Predictions of a model fitted to DFT

Task: estimate the ML-r²SCAN+rVV10 result for a-Al-Nb-O (cation ratio Al:Nb = 95:5) (remark: a learned potential made the glass).
Answer: density 3.3 g/cm³